Surrogate-model predictions

{"formula": "monoclinic hafnium oxide", "sg": "#14", "case": "defect pair of a substitutional Be impurity at the Hf site and a substitutional Y impurity at the Hf site (Be_Hf–Y_Hf)", "xc": "surrogate hybrid DFT (HSE06)", "binding energy for Be_Hf (q = 0) + Y_Hf (q = -1) ⇌ (Be_Hf-Y_Hf) (q = -1) (positive means attraction) [eV]": 0.97}
{"formula": "wurtzite gallium nitride", "case": "defect pair of a substitutional Sc impurity at the Ga site and a C interstitial defect (Sc_Ga–Cᵢ)", "xc": "surrogate hybrid DFT (HSE06)", "remark": "shallow levels aren't counted", "trap level Et − Ev (0/-) [eV]": 2.79}
{"formula": "wurtzite beryllium oxide", "sg": "#186", "case": "defect pair of a substitutional Ba impurity at the Be site and a missing Be atom (Ba_Be–V_Be)", "xc": "surrogate hybrid DFT (HSE06)", "remark": "shallow levels aren't counted", "trap level Et − Ev (0/-) [eV]": 2.69}
{"formula": "theta-alumina", "case": "defect pair of a substitutional Sn impurity at the Al site and a missing Al atom (Sn_Al–V_Al)", "xc": "ML-estimated hybrid DFT (HSE06)", "binding energy for n-type limit, EF = Ec (positive means attraction) [eV]": -0.62}
{"formula": "HZO", "sg": "#7", "case": "defect pair of a substitutional Na impurity at the Zr site and a substitutional P impurity at the Zr site (Na_Zr–P_Zr), chemically ordered alloy", "xc": "ML-estimated hybrid DFT (HSE06)", "binding energy for Na_Zr (q = -1) + P_Zr (q = +1) ⇌ (Na_Zr-P_Zr) (q = 0) (positive means attraction) [eV]": 1.22}
{"formula": "α-quartz silica", "sg": "#154", "case": "defect pair of a substitutional Sr impurity at the Si site and a F interstitial defect (Sr_Si–Fᵢ)", "xc": "ML-hybrid DFT (HSE06)", "binding energy for Sr_Si (q = 0) + Fᵢ (q = -1) ⇌ (Sr_Si-Fᵢ) (q = -1) (positive means attraction) [eV]": 2.01}
{"formula": "wurtzite AlN", "sg": "P63mc", "case": "Te on N's site next to Y on Al's site", "xc": "surrogate hybrid DFT (HSE06)", "binding energy for Te_N (q = +3) + Y_Al (q = 0) ⇌ (Te_N-Y_Al) (q = +3) (positive means attraction) [eV]": 0.84}
{"formula": "4H-silicon carbide", "sg": "#186", "case": "defect pair of a substitutional As impurity at the Si site and a substitutional Pd impurity at the C site (As_Si–Pd_C)", "xc": "ML-estimated hybrid DFT (HSE06)", "binding energy for As_Si (q = +1) + Pd_C (q = -1) ⇌ (As_Si-Pd_C) (q = 0) (positive means attraction) [eV]": 1.19}
{"formula": "diamond (carbon)", "case": "defect pair of a F interstitial defect and a N interstitial defect (Fᵢ–Nᵢ)", "xc": "ML-hybrid DFT (HSE06)", "remark": "shallow levels aren't counted", "trap level Et − Ev (-/2-) [eV]": 4.3}
{"formula": "lanthanum oxide", "sg": "#164", "case": "diffusion of interstitial Ta, hexagonal, charge state +3", "xc": "surrogate DFT (r2SCAN)", "migration barrier [eV]": 1.96}